Rough figures, taken from calculations and perturbed at random

crystal  symmetry  case  method  remark  pair binding energy for (Ba_Hf–Sr_Hf)× formed from Ba_Hf× + Sr_Hf× (> 0 is attractive) [eV]
monoclinic hafnium(IV) oxide  No. 14  (Sr_Hf + Ba_Hf) complex  approximate HSE06  the host may rearrange around Ba_Hf–Sr_Hf(0); the host may rearrange around Ba_Hf(0); the host may rearrange around Sr_Hf(0)  2.03